{"compound": "amorphous Ca55Te29S16", "method": "ML-r2SCAN with HSE06's shift", "remark": "a learned potential made the glass; this method failed a lab check", "predicted Tauc gap [eV]": 2.54}
{"compound": "amorphous 82.4WO3-7Bi2O3-10.7TiO2 (mol%)", "method": "ML-r2SCAN with HSE06's shift", "remark": "a learned potential made the glass; this method failed a lab check", "predicted Tauc gap [eV]": 3.97}